Estimated by a model fitted to DFT

We ran ML-HSE06 on a complex of substitutional Si on the Zn site and As occupying one O site at nearest-neighbour separation in InGaZnO4 (space group P2/m) (an ordered alloy) (remark: shallow levels aren't counted) and found that its thermodynamic +5/+3 level above the valence band is 0.64 eV.

We ran ML-predicted HSE06 on a single O interstitial directly beside substitutional Sn on the C site in diamond (remark: shallow levels aren't counted) and found that its transition level above valence band (0/-2) is 3.8 eV.

We ran surrogate HSE06 on interstitial copper beside an aluminum atom occupying a silicon site in SiGe, ordered as zinc blende (the real alloy is random) and found that its pair binding energy for a Fermi level at the conduction band's bottom is 0.33 eV.

We ran ML-predicted HSE06 on a complex of one Mn atom in place of a host B atom and Zr occupying one B site at nearest-neighbour separation in h-BN (space group P63/mmc) and found that its energy released by the reaction Mn_B(+1) + Zr_B(+1) → Mn_B–Zr_B(+2) is -0.04 eV.